ML-r²SCAN+rVV10 gives GePbSe₂I₂O₁₄ (C2, No. 5) an effective mass of electrons of 1.08 mₑ.
ML-r²SCAN+rVV10 predicts that Bi₂Po₂S (Pnma, No. 62) has a formation energy of -0.18 eV atom⁻¹.
ML-r²SCAN+rVV10 with HSE06 band edges gives monolayer ZrNCl on Ir(110) (remark: this method failed a lab check) an n-SBH of 0.12 eV.
ML-HSE06+SOC gives a GaAs/HgₓMg₁₋ₓS (x = 0.25) heterostructure grown on In₀.₈₇₅Al₀.₁₂₅As(001) (remark: this method failed a lab check) a conduction band offset Ec(second layer) − Ec(first layer) of 0.33 eV.